Rough figures, taken from calculations and perturbed at random

Crystal; Space group; Case; Functional; Remark; Result
GaAs (gallium arsenide); -; Si dopant on a Ga site paired with a Sn dopant on a Ga site; approximate HSE06 hybrid DFT; at or just beyond a band edge in HSE06; ε(2+/1+) − E_v 1.46 eV
diamond (C); -; substitutional S atom paired with interstitial C; approximate HSE06 hybrid DFT; the host may rearrange around S_C–C_i(0); ε(1+/0) − E_v 1.12 eV
α-Al₂O₃; R3̄c, no. 167; N dopant on an O site; approximate HSE06 hybrid DFT; -; ε(2+/1+) − E_v 1.22 eV
AlN (aluminum nitride); -; Ga dopant on an Al site paired with a Mg dopant on an Al site; approximate HSE06 hybrid DFT; -; acceptor ionization energy (0/1-) 1.09 eV
monoclinic ZrO2; P21/c; Ge on Zr's site next to Ta on Zr's site; approximate HSE06 hybrid DFT; -; ε(1+/1-) − E_v 3.9 eV